{"formula": "Pt3Sn (111) deposited on graphite-type C (0001)", "xc": "ML-r2SCAN+rVV10", "film–substrate separation [Å]": 3.43}
{"formula": "Ga2S3", "sg": "P21/c", "case": "at 300 K", "xc": "ML-r2SCAN+rVV10", "percentage contribution of tunneling to thermal conductivity": 3.9}
{"formula": "Zr2Al2O7", "sg": "C2/c", "case": "(11-1) surface, from the bulk band edges", "xc": "ML-HSE06 hybrid DFT", "electron affinity (EA) [eV]": 2.19}
{"formula": "Cu(111) on K-ended KMgF3(001) (cubic perovskite structure)", "xc": "ML-r2SCAN+rVV10", "remark": "this method failed a lab check", "Young's contact angle [degrees]": 147}
{"formula": "Pt3Sn(111) on NiSi(011) (MnP structure)", "xc": "ML-r2SCAN+rVV10", "film–substrate separation [Å]": 1.69}
{"formula": "Ta2AgSi3", "sg": "Fmmm", "xc": "ML-r2SCAN meta-GGA", "maximum Drude plasma frequency [eV]": 3.59}
{"formula": "Zn4La5Ge", "sg": "P4/mmm", "xc": "ML-r2SCAN meta-GGA", "mass per unit volume [g/cm³]": 6.43}
{"formula": "La2Cu7Sb8P4", "sg": "Fmmm", "xc": "ML-r2SCAN meta-GGA", "Im ε_inter at ħω = 0.5 eV": 44.8}
{"formula": "MgN2O4", "sg": "P42/mbc", "xc": "ML-r2SCAN meta-GGA", "hole–LO-phonon Fröhlich coupling αh": 7.1}
{"formula": "Mg7P10", "sg": "Fdd2", "case": "S on P's site", "xc": "ML-DD-RSH-CAM", "remark": "further charges may be stable", "donor level (+1/0) below Ec [eV]": 0.36}
{"formula": "Ba2TiSiP4", "sg": "Cmc21", "xc": "ML-r2SCAN meta-GGA", "mass per unit volume [g/cm³]": 3.89}
{"formula": "Cr5GaS8", "sg": "Cm", "xc": "ML-r2SCAN meta-GGA", "magnon energy bandwidth [meV]": 70}
{"formula": "Pt15Ni13Sr12", "sg": "Pmc21", "xc": "ML-r2SCAN meta-GGA", "ρ·λ [×10⁻¹⁶ Ω m²]": 40.2}
{"formula": "V2ZrN3", "sg": "P-6m2", "xc": "ML-DFT (PBEsol)", "energy advantage of parallel spin alignment over the best alternative arrangement [meV per magnetic atom]": -6}
{"formula": "C3As", "sg": "P-4m2", "case": "(001) surface, from the bulk band edges", "xc": "ML-HSE06 hybrid DFT", "electron affinity (EA) [eV]": 3.43}
{"formula": "In2MnLiCl5", "sg": "Cmc21", "xc": "ML-r2SCAN+U+rVV10", "effective hole mass for density of states calculations [m0]": 2.09}